Machine-learning estimates, not calculations

quartz (SiO2) (space group P3221), nearest-neighbour pair of one K atom in an interstitial position and an extra O atom between lattice sites by surrogate HSE06 -> binding energy of the -1 complex 3.01 eV
zincite (ZnO), P on O's site next to a vacancy of O by estimated HSE06 (remark: shallow levels aren't counted) -> transition level above valence band (+1/-1) 2.1 eV
rhombohedral LaAlO3, N_O substitution paired with interstitial nickel by ML-HSE06 (remark: shallow levels aren't counted) -> thermodynamic charge transition level (+7/+5) from the valence band 0.35 eV
alpha-Al2O3 (space group R-3c), single W atom replacing Al with the V_O defect as its nearest neighbour by ML-HSE06 -> binding energy, neutral complex from neutral partners 1.69 eV
bulk 2H-MoS2, Lu in interstitial configuration in the +3 charge state by estimated HSE06 -> kinetic barrier to long-range diffusion 1.44 eV
β-Ga2O3 (space group C2/m), S_O substitutional defect with one Re atom in place of a host Ga atom as its nearest neighbour by surrogate HSE06 -> defect-pair binding energy for Re_Ga(+3) + S_O(+4) → Re_Ga–S_O(+7) -2.67 eV
3C-SiC, Ti in interstitial configuration in charge state +2 by ML-predicted HSE06 -> migration energy 2.28 eV
wurtzite GaN, Co_i defect immediately neighbouring the Cd_Ga substitutional defect by estimated HSE06 -> binding energy with the Fermi level at mid-gap 1.06 eV